# Learned estimates of DFT results for materials that may not exist

With ML-r2SCAN+rVV10 with HSE06 band edges, we obtain for Ibam Ba2ZnBi2(011) on I41/a SrAu2O4(112) a valence band offset (Ba2ZnBi2 relative to SrAu2O4) of 2.22 eV.
With ML-r2SCAN+rVV10 with HSE06 band edges, we obtain for a tetragonal PtS(101)/cubic CaTe(100) junction a valence band offset (PtS relative to CaTe) of -0.04 eV.
With ML-r2SCAN+rVV10 with HSE06 band edges, we obtain for a monoclinic HfSe3(001)/rhombohedral TeO3(0001) junction a valence band offset (HfSe3 relative to TeO3) of 2.72 eV.
With ML-r2SCAN+rVV10 with HSE06 band edges, we obtain for a rhombohedral Al2O3(0001)/rhombohedral NaInS2(10-14) junction a valence band offset (Al2O3 relative to NaInS2) of -1.53 eV.
With ML-r2SCAN+rVV10 with HSE06 band edges, we obtain for R-3m NaYS2(10-14) on Fd-3m Si(100), fit 4 a valence band offset (NaYS2 relative to Si) of -2.07 eV.
With ML-r2SCAN+rVV10 with HSE06 band edges, we obtain for a tetragonal K2HgO2(001)/tetragonal ZnCN2(100) junction, lattice match 2 a valence band offset (K2HgO2 relative to ZnCN2) of 1.33 eV.
With ML-r2SCAN+rVV10 with HSE06 band edges, we obtain for a rhombohedral MoS2(0001)/trigonal SnSe2(0001) junction a valence band offset (MoS2 relative to SnSe2) of 0.62 eV.
With ML-r2SCAN+rVV10 with HSE06 band edges, we obtain for a rhombohedral CdCN2(01-12)/tetragonal CuInSe2(101) junction a valence band offset (CdCN2 relative to CuInSe2) of -0.77 eV.
Calculations on I-42m Cu2HgSiTe4(001) on I4/mmm La2O2Te(101) with ML-r2SCAN+rVV10 with HSE06 band edges yield a valence band offset (Cu2HgSiTe4 relative to La2O2Te) of -0.01 eV.
Calculations on an orthorhombic ZnSb(100)/tetragonal Ga2Te5(100) junction with ML-r2SCAN+rVV10 with HSE06 band edges yield a valence band offset (ZnSb relative to Ga2Te5) of 0.94 eV.
Calculations on an orthorhombic CaSc2O4(001)/cubic GaAs(111)B junction, lattice match 2 with ML-r2SCAN+rVV10 with HSE06 band edges yield a valence band offset (CaSc2O4 relative to GaAs) of -2.99 eV.
Calculations on Pm-3m SrTiO3(110) on P4/nmm Bi2OS2(001), fit 2 with ML-r2SCAN+rVV10 with HSE06 band edges yield a valence band offset (SrTiO3 relative to Bi2OS2) of -1.87 eV.